Values estimated by a neural network for real and hypothetical materials (not calculations).

A Sn dopant on a Se site in monoclinic In2Se3 (space group Cc) (under the most favorable growth conditions for the defect) was studied in ML-r2SCAN+rVV10 with HSE06 band edges (remark: further charges may be stable), where its formation energy with Fermi level in mid gap equals 1.46 eV.
A F dopant on a S site in orthorhombic Cs2HfS4 (space group Pbca) was studied in an ML model of the study of a defect (r2SCAN+rVV10, against HSE06's band edges) (remark: further charges may be stable), where its defect's formation energy in mid-gap, under the growth that favours it equals 1.15 eV.
Within an ML model of the study of a defect (r2SCAN+rVV10, against HSE06's band edges), Sn on Bi's site in Bi2MgS4 (space group C2/m) (remark: further charges may be stable) is found to have a defect's formation energy in mid-gap, under the growth that favours it of 0.44 eV.
A Tm dopant on a Zn site in trigonal ordered Mg0.5Zn0.5Se0.5S0.5 (space group P3m1) (under the most favorable growth conditions for the defect) was studied in ML-r2SCAN with HSE06 band edges (remark: further charges may be stable), where its formation energy with Fermi level in mid gap equals 0.39 eV.
Within ML-r2SCAN with HSE06 band edges, H vacancy in C16H13BrO2 (space group Cc) (in the growth that favours it most) (remark: further charges may be stable) is found to have a formation energy with Fermi level in mid gap of 1.72 eV.
Within ML-r2SCAN+rVV10 with HSE06 band edges, a Na antisite on the Au site in orthorhombic Na2AuSb (space group Cmcm) (under the most favorable growth conditions for the defect) (remark: further charges may be stable) is found to have a formation energy with Fermi level in mid gap of 0.55 eV.
Within ML-r2SCAN+rVV10 with HSE06 band edges, a Zn antisite on the Cs site in monoclinic Cs2Ag2ZnBi2 (space group C2/m) (under the most favorable growth conditions for the defect) (remark: further charges may be stable) is found to have a formation energy with Fermi level in mid gap of 1.87 eV.
Zr on Sc's site in CaSc2O4 (space group Cmcm) (in the growth that favours it most) was studied in ML-r2SCAN with HSE06 band edges (remark: further charges may be stable), where its formation energy with Fermi level in mid gap equals -1.71 eV.
Within ML-r2SCAN with HSE06 band edges, a vacant As site in trigonal AcMgAgAs2 (space group P3m1) (under the most favorable growth conditions for the defect) (remark: further charges may be stable) is found to have a formation energy with Fermi level in mid gap of 2.30 eV.
Within ML-r2SCAN with HSE06 band edges, a K dopant on a Ba site in orthorhombic Ba3Sr4O7 (space group Immm) (under the most favorable growth conditions for the defect) (remark: further charges may be stable) is found to have a formation energy with Fermi level in mid gap of -0.92 eV.
Mo on Mg's site in Mg3Se2S (space group Cc) was studied in an ML model of the study of a defect (r2SCAN+rVV10, against HSE06's band edges) (remark: further charges may be stable), where its defect's formation energy in mid-gap, under the growth that favours it equals 2.56 eV.
A vacant As site in cubic VRuAs (space group F-43m) (under the most favorable growth conditions for the defect) was studied in ML-r2SCAN with HSE06 band edges (remark: further charges may be stable), where its formation energy with Fermi level in mid gap equals 4.00 eV.